Values estimated by a neural network for known or invented materials (not simulated directly)

With ML-r2SCAN, we obtain for NbAuP [Pnma, orthorhombic] a plasma frequency of 3.33 eV.
With ML-r2SCAN+rVV10 with HSE06 band edges, we obtain for the interface between Ni (001) and Ta3N5 (011) (pseudobrookite structure) an electron Schottky barrier of 0.31 eV.
With an ML model of a dielectric-dependent hybrid with spin–orbit coupling, we obtain for the junction between β-Al0.75In0.5Ga0.75O3 and β-Ga2O3 on β-Al0.75Ga1.25O3(010) (remark: this method failed a lab check) a CBO (β-Ga2O3 − β-Al0.75In0.5Ga0.75O3) of 0.11 eV.
With ML-r2SCAN, we obtain for crystalline LuTiN2 deposited on a-HfSiO4 (remark: a learned potential made the glass) a work of adhesion Wad for rigid separation of 1.48 J m-2.